These calculated values have been blurred a little, so none is exact

According to approximate HSE06, Lu on Hf's site next to Sn on Hf's site in monoclinic HfO2 (space group P21/c) has a binding energy of the pair in charge state +1 of 0.18 eV. According to approximate HSE06, a F interstitial beside Mg in place of one Ga atom in wurtzite GaN (remark: Mg_Ga–F_i can rearrange into a lower defect; F_i can rearrange into a lower defect) has a defect-pair binding energy for Mg_Ga(-1) + F_i(+1) → Mg_Ga–F_i(0) of 1.04 eV. At the approximate HSE06 level, the nearest-neighbour pair of the C_O substitutional defect and Ti on the Al sublattice in α-Al2O3 shows an energy released by the reaction C_O(-1) + Ti_Al(0) → C_O–Ti_Al(-1) of 1.59 eV. At the approximate HSE06 level, the H interstitial adjacent to Mo on the In sublattice in bixbyite In2O3 shows a complex binding energy, Mo_In(+3) + H_i(+1) → Mo_In–H_i(+4) of -0.8 eV.